Learned estimates of DFT results:

Within ML-r2SCAN shifted to the HSE06 gap, Ca<sub>2</sub>Mg<sub>6</sub>NiO<sub>9</sub> (P2<sub>1</sub>, #4) is found to have a long-wavelength Δn of 0.0160.
Within ML-r2SCAN+U shifted to the HSE06 gap, HgGaO(TaO4) (C2/c) is found to have a long-wavelength Δn of 0.104.
Within ML-r2SCAN shifted to the HSE06 gap, BaP<sub>3</sub> (C2/m, #12) is found to have a long-wavelength Δn of 0.216.
Within ML-r2SCAN+rVV10 shifted to the HSE06 gap, BaGa<sub>2</sub>SiS<sub>6</sub> (Pmma, #51) is found to have a long-wavelength Δn of 0.050.
Y2MgO4 (P42/ncm) was studied in ML-r2SCAN+U shifted to the HSE06 gap, where its long-wavelength Δn equals 0.0253.
Within ML-r2SCAN+rVV10 shifted to the HSE06 gap, La<sub>4</sub>VS<sub>7</sub> (P-3m1, #164) is found to have a long-wavelength Δn of 0.048.
TlNaBiS<sub>3</sub> (C2/m, #12) was studied in ML-r2SCAN+rVV10 shifted to the HSE06 gap, where its long-wavelength Δn equals 0.257.
Ba<sub>2</sub>PbB<sub>2</sub>S<sub>6</sub> (P-3m1, #164) was studied in ML-r2SCAN shifted to the HSE06 gap, where its long-wavelength Δn equals 0.27.
Y2O2Te (I4/mmm) was studied in ML-r2SCAN shifted to the HSE06 gap, where its long-wavelength Δn equals 0.271.
Li<sub>2</sub>InCrF<sub>8</sub> (Cmmm, #65) was studied in ML-r2SCAN+U shifted to the HSE06 gap, where its long-wavelength Δn equals 0.059.
Within ML-r2SCAN+rVV10 shifted to the HSE06 gap, Rb<sub>3</sub>Ca<sub>2</sub>Y<sub>2</sub>Br<sub>13</sub> (P1, #1) is found to have a long-wavelength Δn of 0.0122.
Within ML-r2SCAN shifted to the HSE06 gap, NaAsSe2 (P21/c) is found to have a long-wavelength Δn of 0.38.